These calculated values have been blurred a little, so none is exact

At the approximate HSE06 level, a complex of the fluorine interstitial and substitutional silicon on the hafnium site (Fᵢ–Si_Hf) in monoclinic hafnium dioxide (P2₁/c) (remark: Si_Hf–F_i can rearrange into a lower defect; F_i can rearrange into a lower defect) shows an E_bind for Si_Hf⁰ + Fᵢ⁻ -> (Si_Hf–Fᵢ)⁻ (positive if bound) of 1.11 eV.
At the approximate HSE06 level, a complex of substitutional fluorine on the sulfur site and substitutional fluorine on the sulfur site (F_S–F_S) in 2H-molybdenum(IV) sulfide shows an E_bind for EF at midgap (positive if bound) of 0.1 eV.
According to approximate HSE06, a complex of substitutional silicon on the gallium site and substitutional nitrogen on the oxygen site (Si_Ga–N_O) in β-gallia has an E_bind for N_O⁰ + Si_Ga⁺ -> (N_O–Si_Ga)⁺ (positive if bound) of -0.16 eV.
At the approximate HSE06 level, a complex of the nitrogen interstitial and substitutional sulfur on the carbon site (Nᵢ–S_C) in 4H-carborundum (P6₃mc) (remark: N_i can rearrange into a lower defect) shows an E_bind for EF at the CBM (positive if bound) of 0.7 eV.